Estimated by a model fitted to DFT

Compound, Space group, System, Functional, Remark, Result
ordered Hf0.5Zr0.5O2, Pc, "pair made of an Al substitutional on Zr and a Be substitutional on Zr, ordered alloy phase", surrogate HSE06, shallow levels aren't counted, transition level above valence band (-1/-3) 1.81 eV
elemental silicon, -, pair made of a substitutional Sc atom and interstitial Cu, ML-HSE06, shallow levels aren't counted, transition level above valence band (+1/0) 0.08 eV
InGaZnO4, P2/m, "As on In's site next to Ga on Zn's site, an ordered alloy", ML-HSE06, shallow levels aren't counted, transition level above valence band (+3/+1) 2.17 eV
β-gallium sesquioxide, C2/m, pair made of a B substitutional on Ga and interstitial Li, surrogate HSE06, shallow levels aren't counted, transition level above valence band (+2/+1) 0.24 eV
3C-SiC, F-43m, S on C's site next to Zn on Si's site, ML-estimated HSE06, shallow levels aren't counted, transition level above valence band (+1/0) 0.19 eV
gallium monophosphide, -, pair made of a Ba substitutional on Ga and an O substitutional on P, surrogate HSE06, shallow levels aren't counted, transition level above valence band (+1/0) 0.12 eV
m-hafnium(IV) oxide, -, pair made of a Nb substitutional on Hf and interstitial Cu, surrogate HSE06, shallow levels aren't counted, transition level above valence band (0/-2) 5.13 eV
quartz (silicon(IV) oxide), P3221, pair made of a Cd substitutional on Si and interstitial Cu, ML-estimated HSE06, shallow levels aren't counted, transition level above valence band (-1/-3) 7.35 eV
bixbyite diindium trioxide, -, pair made of a Li substitutional on In and a Si substitutional on In, estimated HSE06, shallow levels aren't counted, transition level above valence band (0/-1) 1.19 eV
gallium mononitride, -, pair made of a Li substitutional on Ga and a P substitutional on Ga, estimated HSE06, shallow levels aren't counted, transition level above valence band (+1/0) 0.52 eV
gallium monoarsenide, -, pair made of As on the Ga site and a Ga monovacancy, ML-estimated HSE06, shallow levels aren't counted, transition level above valence band (+1/0) 0.09 eV
α-aluminum(III) oxide, -, pair made of a Sr substitutional on Al and interstitial Be, estimated HSE06, shallow levels aren't counted, transition level above valence band (+2/+1) 0.43 eV
CuAu-type In0.5Ga0.5As, -, "pair made of an Al substitutional on In and interstitial F, ordered alloy phase", ML-predicted HSE06, shallow levels aren't counted, transition level above valence band (+1/-1) 0.17 eV
A-lanthanum sesquioxide, -, pair made of a Be substitutional on La and interstitial Ni, ML-estimated HSE06, shallow levels aren't counted, transition level above valence band (-1/-3) 4.87 eV
monoclinic zirconium(IV) oxide, P21/c, pair made of a Ca substitutional on Zr and a Mg substitutional on Zr, estimated HSE06, shallow levels aren't counted, transition level above valence band (-2/-4) 2.05 eV
rhombohedral LaAlO3, R-3c, F on O's site next to Sn on Al's site, ML-estimated HSE06, shallow levels aren't counted, transition level above valence band (+2/+1) 4.58 eV
HfSiO4, I41/amd, Ag on Si's site next to Si on Hf's site, estimated HSE06, shallow levels aren't counted, transition level above valence band (+2/+1) 0.17 eV
aluminium nitride, -, pair made of an As substitutional on N and a P substitutional on N, ML-HSE06, shallow levels aren't counted, transition level above valence band (+2/+1) 1.56 eV
beta-Si3N4, P63/m, As on N's site next to B on Si's site, ML-predicted HSE06, shallow levels aren't counted, transition level above valence band (+3/+2) 0.06 eV
indium monophosphide, -, pair made of a Sb substitutional on In and a Zn substitutional on In, surrogate HSE06, shallow levels aren't counted, transition level above valence band (+1/0) 1.1 eV
germanium, -, pair made of a substitutional As atom and interstitial K, ML-predicted HSE06, shallow levels aren't counted, transition level above valence band (+2/0) 0.56 eV
hexagonal boron nitride, -, pair made of a B monovacancy and interstitial Ni, ML-HSE06, shallow levels aren't counted, transition level above valence band (+1/0) 0.74 eV
zircon (ZrSiO4), -, pair made of a C substitutional on O and interstitial Co, ML-estimated HSE06, shallow levels aren't counted, transition level above valence band (+2/+1) 2.66 eV
red copper oxide, Pn-3m, pair made of a Mg substitutional on Cu and a Sb substitutional on Cu, ML-estimated HSE06, shallow levels aren't counted, transition level above valence band (+2/+1) 0.6 eV